Estimated by a model fitted to DFT

Br on O's site next to N on O's site in monoclinic HfO2 in P21/c was studied in ML-estimated HSE (remark: shallow levels aren't counted), where its transition level above valence band (+5/+4) equals 1.04 eV.
A Fe_Hf-Sb_Hf pair in HfZrO4 (HZO) in Pc, #7 (long-range-ordered alloy) was studied in ML-estimated HSE (remark: shallow levels aren't counted), where its transition level above valence band (-4/-5) equals 5.53 eV.
A Ga_Zn-Cr_i pair in ZnSe (zinc selenide) was studied in surrogate HSE (remark: shallow levels aren't counted), where its transition level above valence band (+2/+1) equals 1.14 eV.
Within estimated HSE, an As_O-Cu_Zn pair in ZnO (zinc oxide) (remark: shallow levels aren't counted) is found to have a transition level above valence band (+4/+3) of 0.02 eV.
Within ML-predicted HSE, an As_O-H_i pair in bixbyite indium oxide in Ia-3, #206 (remark: shallow levels aren't counted) is found to have a transition level above valence band (+6/+4) of 0.81 eV.
Within estimated HSE, a Fe_Be-N_i pair in bromellite (beryllium oxide) (remark: shallow levels aren't counted) is found to have a transition level above valence band (-1/-3) of 7.23 eV.
Within ML-HSE, a B_Al-W_Al pair in AlN (aluminum nitride) (remark: shallow levels aren't counted) is found to have a transition level above valence band (-1/-2) of 5.35 eV.
A F_i-H_i pair in C (carbon) in Fd-3m, #227 was studied in estimated HSE (remark: shallow levels aren't counted), where its transition level above valence band (0/-1) equals 3.65 eV.
Within ML-predicted HSE, a Cu_i-Li_i pair in Si (silicon) (remark: shallow levels aren't counted) is found to have a transition level above valence band (+2/+1) of 0.6 eV.
Within ML-predicted HSE, a Mg_C-Si_i pair in 4H-silicon carbide (remark: shallow levels aren't counted) is found to have a transition level above valence band (+3/+2) of 0.45 eV.
Within ML-HSE, P on Ga's site next to Si on O's site in beta-Ga2O3 in C2/m (remark: shallow levels aren't counted) is found to have a transition level above valence band (+4/+2) of 1.76 eV.
Within ML-estimated HSE, an Ag_Y-V_O pair in bixbyite yttrium oxide (remark: shallow levels aren't counted) is found to have a transition level above valence band (-1/-2) of 4.61 eV.
Within ML-estimated HSE, a B_Ga-Cl_i pair in GaAs (gallium arsenide) (remark: shallow levels aren't counted) is found to have a transition level above valence band (0/-1) of 0.8 eV.
Within ML-HSE, a Cu_i-K_i pair in low quartz (silica) (remark: shallow levels aren't counted) is found to have a transition level above valence band (0/-2) of 7.54 eV.
Within ML-estimated HSE, a S_O-Sr_Ge pair in quartz-type germanium dioxide (remark: shallow levels aren't counted) is found to have a transition level above valence band (+1/0) of 2.32 eV.
Within ML-HSE, a Be_Ca-Lu_Ca pair in fluorite calcium fluoride (remark: shallow levels aren't counted) is found to have a transition level above valence band (+1/-1) of 8.2 eV.
Within ML-HSE, a Sn_Si-Na_i pair in beta-silicon nitride (remark: shallow levels aren't counted) is found to have a transition level above valence band (-1/-3) of 5.62 eV.
Within surrogate HSE, a Ga_Ce-Lu_Ce pair in ceria (CeO2) (remark: shallow levels aren't counted) is found to have a transition level above valence band (0/-2) of 1.09 eV.
Within ML-estimated HSE, a Ge_Si-N_O pair in HfSiO4 (hafnium silicate) in I41/amd, #141 (remark: shallow levels aren't counted) is found to have a transition level above valence band (+2/+1) of 1.2 eV.
Within ML-estimated HSE, an As_O-Ca_Zr pair in monoclinic zirconia (remark: shallow levels aren't counted) is found to have a transition level above valence band (0/-1) of 2.76 eV.
A N_O-Sn_Al pair in sapphire (alumina) was studied in ML-predicted HSE (remark: shallow levels aren't counted), where its transition level above valence band (+1/0) equals 1.99 eV.
A complex of a W monovacancy and a vanadium interstitial in 2H-tungsten disulfide was studied in ML-predicted HSE (remark: shallow levels aren't counted), where its transition level above valence band (-1/-2) equals 1.38 eV.
Within ML-estimated HSE, a C_Si-K_Si pair in sinoite (disilicon dinitride oxide) (remark: shallow levels aren't counted) is found to have a transition level above valence band (+1/0) of 1.22 eV.
Within ML-HSE, Nb on W's site next to Zr on W's site in 2H-WSe2 in P63/mmc (remark: shallow levels aren't counted) is found to have a transition level above valence band (0/-1) of 0.18 eV.
Within surrogate HSE, a Be_La-Ti_La pair in rhombohedral lanthanum aluminate in R-3c, #167 (remark: shallow levels aren't counted) is found to have a transition level above valence band (-2/-4) of 5.27 eV.
Within ML-HSE, a Ga_i-N_i pair in GaN (gallium nitride) (remark: shallow levels aren't counted) is found to have a transition level above valence band (+3/+2) of 0.34 eV.
Within surrogate HSE, an In_Si-N_Si pair in zinc-blende SiGe (long-range-ordered alloy) (remark: shallow levels aren't counted) is found to have a transition level above valence band (-1/-2) of 0.99 eV.
Within ML-HSE, a Si_Ti-Mn_i pair in antiferrodistortive strontium titanate (remark: shallow levels aren't counted) is found to have a transition level above valence band (+2/+1) of 2.3 eV.
Within estimated HSE, a Hf_La-Be_i pair in A-lanthanum oxide (remark: shallow levels aren't counted) is found to have a transition level above valence band (+3/+1) of 3.91 eV.
Within ML-predicted HSE, a Sn_Ga-Cr_i pair in GaP (gallium phosphide) (remark: shallow levels aren't counted) is found to have a transition level above valence band (+2/+1) of 0.91 eV.
Within estimated HSE, a Cl_i-Cu_i pair in h-boron nitride (remark: shallow levels aren't counted) is found to have a transition level above valence band (-1/-2) of 5.32 eV.
A C_Zn-Zr_Zn pair in ZnTe (zinc telluride) was studied in ML-estimated HSE (remark: shallow levels aren't counted), where its transition level above valence band (0/-1) equals 1.96 eV.